# Output of a DFT surrogate for known or invented materials (not first-principles results)

an ML model of a dielectric-dependent hybrid+SOC predicts that β-(Al₀.₃₇₅Ga₀.₆₂₅)₂O₃/β-(Al₀.₇₅In₀.₂₅)₂O₃, (001) orientation, at the in-plane lattice constant of β-In₀.₂₅Ga₁.₇₅O₃ (remark: this method failed a lab check) has a valence-band offset (β-Al₀.₇₅Ga₁.₂₅O₃ minus β-Al₁.₅In₀.₅O₃) of 0.27 eV. an ML model of a dielectric-dependent hybrid+SOC gives β-Ga2O3/β-Al0.5In0.5GaO3 on β-In0.5Ga1.5O3(001) (remark: this method failed a lab check) a valence-band offset (β-Ga₂O₃ minus β-Al₀.₅In₀.₅GaO₃) of -0.09 eV. an ML model of a dielectric-dependent hybrid+SOC predicts that PbSnO₃/NaSbO₃, (001) orientation, at the in-plane lattice constant of Ca₀.₅Pb₀.₅HfO₃ (remark: this method failed a lab check) has a valence-band offset (PbSnO₃ minus NaSbO₃) of 1.07 eV. an ML model of a dielectric-dependent hybrid+SOC gives Ba₀.₅Sr₀.₅TiO₃/PbTiO₃, (001) orientation, at the in-plane lattice constant of LSAT (remark: this method failed a lab check) a valence-band offset (Ba₀.₅Sr₀.₅TiO₃ minus PbTiO₃) of -1.00 eV.